Formula & Symmetry & Case & Theory & Remark & Result \\
\hline
Mn2HfS6 & P-3m1 & (0001) surface & ML-r²SCAN & - & surface energy γ 0.05 J m-2 \\
orthorhombic Zr4ZnO2 & #63 & - & ML-r2SCAN+rVV10 & - & K0 167 GPa \\
Pt6AlGe & P4/mmm & (113) surface & ML-r²SCAN & - & WF 5.08 eV \\
Ti2N/InP(110) contact & - & - & ML-r²SCAN & - & specific interfacial energy 0.69 J m-2 \\
orthorhombic Ga2Pd3Au4 & #63 & (001) surface plane & ML-r²SCAN & - & surface energy γ 1.07 J m-2 \\
Nb3Pt(100) [Pm-3n] on a CdSe(110) [F-43m] substrate, coincidence cell 2 & - & - & ML-r2SCAN+rVV10 & this method failed a lab check & ideal work of separation (W_sep) 2.08 J m-2 \\
S44As27In19Sb10 glass & - & - & ML-r²SCAN & a learned potential made the glass & DC dielectric constant 19.3 \\
triclinic Na4Pt3TiO8 & #2 & - & ML-r²SCAN & - & K0 107 GPa \\
orthorhombic BaLaAuO2S & #63 & (130) surface plane, from the bulk band edges & ML-HSE & - & ionization potential 4.37 eV \\
crystalline Sr3Nb deposited on a-ZrO2 & - & - & ML-r²SCAN & a learned potential made the glass; this method failed a lab check & effective work function (EWF) 3.49 eV \\
tetragonal AuW2As2 & #139 & (110) surface plane & ML-r²SCAN & - & surface energy γ 0.86 J m-2 \\
monoclinic VTcH16C10N6 & #5 & - & ML-r2SCAN+rVV10 & - & ΔEf -0.10 eV per atom \\
CrZrTaO6 & P-31c & (10-12) surface & ML-r2SCAN+U & - & ionization potential 6.12 eV \\
hexagonal K4ThMo4O16 & #186 & - & ML-r²SCAN & - & electron effective mass m* 9.8 mₑ \\
monoclinic C2H10MgN8O4 & #14 & hydrogen-site tungsten & ML-HSE & further charges may be stable & (0/+1) thermodynamic transition level above the valence band edge 3.29 eV \\
TiO2-SiO2-TeO2 glass (35 mol% SiO2 and 16 mol% TeO2, balance TiO2) & - & - & ML-r2SCAN+rVV10 & a learned potential made the glass & energy of formation from the elements -2.81 eV per atom \\